A fitted model's guesses for possibly hypothetical materials (not calculations):

Q: What does ML-DFT (r2SCAN) give for Y9Ho3Ta3TlN13 (R3m)?
A: The E_f is -1.7 eV per atom.

Q: What does ML-r2SCAN+U give for Ag2GeMo3O8 (P63mc)?
A: The E_f is -1.6 eV per atom.

Q: What does ML-DFT (r2SCAN) give for Nb2TcAl (Fm-3m)?
A: The shear modulus μ is 65 GPa.

Q: What does ML-DFT (r2SCAN) give for Ba2AgGa3In4 (P-4m2)?
A: The predicted Eg is 0.0 eV.